Rough figures, taken from calculations and perturbed at random

Compound	Space group	System	Method	Remark	Result
4H-SiC	No. 186	nearest-neighbor Si_C–Va_C pair	approximate HSE	Si_C–v_C can rearrange into a lower defect	transition level above valence band (+1/0) 1.43 eV
monoclinic HfO2	P21/c	S on O's site next to interstitial H	approximate HSE	a level of S_O–H_i may be missing	binding energy (positive if they attract) (S_O(+2) + H_i(+1) → S_O–H_i(+3)) -0.05 eV